A fitted model's guesses for possibly hypothetical materials.

compound  space group  system  method  unrelaxed formation energy [eV]
tetragonal FeMgGe  P4/nmm, #129  neutral Ge vacancy (VGe), Ge-rich  ML-r2SCAN  2.54
tetragonal SnRh5Pd2B2  P4/mbm, #127  neutral B vacancy (VB), B-rich  ML-r2SCAN  1.60